Estimates, from a fitted model

# ML-estimated bandgap [electron-volts]; ML-estimated highest phonon frequency [cm-1]; ML-estimated point of fusion [kelvins]
TlPPdS4 | 1.87, 604, 829
Dy0.59Ca0.41MnO3 | 1.34, 679, 1982
Ba0.7Sr0.3La2ZnO5 | 4.72, 634, 1974
VZn2InO6 | 2.86, 808, 1416
Na0.64K0.36AsSe2 | 1.93, 278, 689
ZnSi2S2O6F6 | 7.90, 1101, 596
CsCuTe3As (Cmcm, No. 63) | 0.52, 221, 726
Cd5B2.85Dy0.15ClO9 | 3.40, 1273, 1458
Be3As2 | 1.33, 602, 1766
MnTl4I6 | 2.72, 127, 673
Ti0.6Cd4Co0.005GeS5.4 | 2.09, 385, 1241
Li3Gd2Al3Tl2S10 | 3.11, 462, 1342
GeKPrS4 | 3.16, 420, 1284
K3Ta2AsTe0.7S10.3 | 1.99, 483, 961
K2Si2Cd3Se8 | 2.56, 442, 1024
SrCaZnAs2 | 1.34, 237, 1510